About these data: all values are estimated by a machine-learned model of the named method and are neither calculated nor measured. Some random noise has been added.

With exchange and correlation described by estimated HSE06, the incremental interstitial binding energy for the complex formed when C at an interstitial site joins the B4V complex in Si (Fd-3m) (remark: all defects neutral) is 2.4 eV.
System: a defect pair in SiGe, ordered as zinc blende (the real alloy is random) with a single Ba atom replacing Si next to Al occupying one Si site; functional: estimated HSE06; neutral-state binding energy: 0.6 eV.
The estimated HSE06 incremental binding energy (separate cluster and interstitial minus the combined complex, all neutral) for an extra Fe atom between lattice sites attached to a dopant-vacancy complex of composition Bi2V in silicon is about 1.8 eV.
What does estimated HSE06 give for the overall cluster binding energy (all species neutral, positive when more stable than the fully separated parts) of a vacancy whose nearest neighbours include one In and two Bi in silicon? about 5.31 eV.
Result for the first-neighbour pair formed by Sb occupying one Ge site and interstitial S in Ge, estimated HSE06 level, binding energy (energy released when two neutral defects form a neutral pair): 0.6 eV.
If estimated HSE06 is used for the nearest-neighbour configuration of the Fe interstitial and one Ni atom in place of a host Ge atom in SiGe, the resulting neutral complex binding energy is about 1.46 eV.
What does estimated HSE06 give for the neutral-state binding energy of an extra Fe atom between lattice sites adjacent to an interstitial Mo atom in Ge? 1.8 eV.
The estimated HSE06 number for the total binding energy (fully separated minus clustered, neutral charge states throughout) of the Mg2In2V cluster in Ge (Fd-3m) is 4.6 eV.
The estimated HSE06 data give the total binding energy (neutral cluster relative to all its separate neutral parts, positive if bound) for a vacancy whose nearest neighbours include two Bi and two B in Si (Fd-3m) as 5.6 eV.
Estimated HSE06 predicts the binding energy (drop in energy from two distant neutral defects to one neutral pair) for Se on the Si sublattice and the Ag_i defect on neighbouring sites in SiGe (F-43m) to be 0.8 eV.
Note on the 1NN complex of F at a site normally held by Ge with the Sr-on-Si substitution in SiGe (F-43m): association energy (energy released on pairing, with all species neutral) with estimated HSE06 is 3.71 eV.
[estimated HSE06] The incremental interstitial binding energy for interstitial Mn bound to a vacancy whose nearest neighbours include two P in Ge (remark: all defects neutral) is 4.4 eV.
Estimated HSE06 predicts the complex binding energy (sum of the two neutral formation energies minus that of the neutral pair) for a complex of the La_Ge substitutional defect and a single Zn interstitial at nearest-neighbour separation in germanium to be about 2.0 eV.
For the pair dissociation energy (energy needed to split the neutral pair into isolated neutral defects) for As on a host lattice site and interstitial W in adjacent positions in the Si lattice, the estimated HSE06 value is -0.06 eV.
